{"formula": "MgTc₂O₈", "sg": "No. 164", "case": "(10-11) surface plane", "xc": "ML-DFT (r2SCAN)", "ionization energy [eV]": 8.78}
{"formula": "Li₂Ba₂TeO₆", "sg": "No. 166", "case": "(10-14) surface plane", "xc": "ML-DFT (r2SCAN)", "ionization energy [eV]": 4.36}
{"formula": "MnBe₂GaAgSe₅", "sg": "No. 5", "case": "(10-1) surface plane", "xc": "ML-DFT (r2SCAN)", "ionization energy [eV]": 5.87}
{"formula": "Rb₃La₂YS₆", "sg": "No. 12", "case": "(20-1) surface plane", "xc": "ML-DFT (r2SCAN)", "ionization energy [eV]": 4.32}
{"formula": "Be₄SnO₄(OH)₂", "sg": "No. 147", "case": "(120) surface plane", "xc": "ML-r²SCAN+U+rVV10", "ionization energy [eV]": 5.82}
{"formula": "MgZnSnSe₄", "sg": "No. 82", "case": "(110) surface plane", "xc": "ML-r²SCAN+rVV10", "ionization energy [eV]": 6.00}
{"formula": "K₄Ag₃Rb₂Ga₃F₁₈", "sg": "No. 71", "case": "(100) surface plane", "xc": "ML-DFT (r2SCAN)", "ionization energy [eV]": 5.32}
{"formula": "BiYS", "sg": "No. 198", "case": "(210) surface plane", "xc": "ML-DFT (r2SCAN)", "ionization energy [eV]": 4.41}
{"formula": "MgZnBeO₃", "sg": "No. 9", "case": "(010) surface plane", "xc": "ML-DFT (r2SCAN)", "ionization energy [eV]": 5.94}
{"formula": "Hf₅HgPb₂₆S₃₆O₃", "sg": "No. 2", "case": "(2-10) surface plane", "xc": "ML-DFT (r2SCAN)", "ionization energy [eV]": 5.01}
{"formula": "Li₃AlTe₆As₂P₂", "sg": "No. 64", "case": "(010) surface plane", "xc": "ML-r²SCAN+rVV10", "ionization energy [eV]": 5.09}
{"formula": "H3P5O9", "sg": "P-1", "case": "(11-2) surface", "xc": "ML-DFT (r2SCAN)", "ionization energy [eV]": 7.04}
{"formula": "Zn₃Al₂P₄", "sg": "No. 15", "case": "(010) surface plane", "xc": "ML-DFT (r2SCAN)", "ionization energy [eV]": 5.35}
{"formula": "VMn₂O₇", "sg": "No. 43", "case": "(010) surface plane", "xc": "ML-DFT (r2SCAN)", "ionization energy [eV]": 7.71}
{"formula": "Cs₃Cu₃PSe", "sg": "No. 14", "case": "(11-1) surface plane", "xc": "ML-r²SCAN+rVV10", "ionization energy [eV]": 2.22}
{"formula": "Mn₃CoSe₂O₈", "sg": "No. 12", "case": "(11-1) surface plane", "xc": "ML-r²SCAN+U", "ionization energy [eV]": 5.12}